Calculated results with some random noise added

{"compound": "monoclinic HfO2", "system": "one Nb atom in place of a host Hf atom and Mg substituting for Hf side by side", "method": "approximate HSE06", "pair binding energy at total charge -3 [eV]": -0.69}